cubic Ta(110)/rhombohedral ZnSnF$_{6}$(01$\bar{1}$2) contact; ML-r²SCAN+rVV10 with HSE06 band edges (remark: this method failed a lab check); φ$_{Bn}$: 0.3 eV
Fm-3m AcH2(110) on F-43m SiGe(110); ML-r²SCAN+rVV10 with HSE06 band edges (remark: this method failed a lab check); φ$_{Bn}$: 0.7 eV
hexagonal Tm(0001)/orthorhombic BaTiO$_{3}$(010) contact; ML-r²SCAN+rVV10 with HSE06 band edges (remark: this method failed a lab check; 4f levels left out); φ$_{Bn}$: 0.2 eV
cubic Pt(100)/cubic KZnF$_{3}$(110) contact, fit 2; ML-r²SCAN+rVV10 with HSE06 band edges (remark: this method failed a lab check); φ$_{Bn}$: 2.9 eV
P21/c Pd7Se2(001) on Pnma Ca2Sn(100); ML-r²SCAN+rVV10 with HSE06 band edges (remark: this method failed a lab check); φ$_{Bn}$: 0.5 eV
orthorhombic Ni$_{2}$Ge(101)/tetragonal GeO$_{2}$(100) contact; ML-r²SCAN+rVV10 with HSE06 band edges (remark: this method failed a lab check); φ$_{Bn}$: 0.0 eV
cubic Nb$_{3}$Sn(100)/cubic CoAl$_{2}$O$_{4}$(100) contact; ML-r²SCAN+rVV10 with HSE06 band edges (remark: this method failed a lab check); φ$_{Bn}$: 2.6 eV
cubic CoSi$_{2}$(111)/hexagonal LiNbO$_{2}$(0001) contact; ML-r²SCAN+rVV10 with HSE06 band edges (remark: this method failed a lab check); φ$_{Bn}$: 2.3 eV
cubic NdTe(100)/orthorhombic Ta$_{3}$N$_{5}$(001) contact; ML-r²SCAN+rVV10 with HSE06 band edges (remark: this method failed a lab check; 4f levels left out); φ$_{Bn}$: 0.1 eV
hexagonal MoC(10$\bar{1}$0)/cubic Cs$_{2}$TeBr$_{6}$(100) contact; ML-r²SCAN+rVV10 with HSE06 band edges (remark: this method failed a lab check); φ$_{Bn}$: 1.8 eV
Pm-3m LaB6(111) on Pca21 HfO2(100); ML-r²SCAN+rVV10 with HSE06 band edges (remark: this method failed a lab check); φ$_{Bn}$: 1.6 eV
Pm-3m HoMg(100) on Fm-3m CaO(100); ML-r²SCAN+rVV10 with HSE06 band edges (remark: this method failed a lab check; 4f levels left out); φ$_{Bn}$: 0.7 eV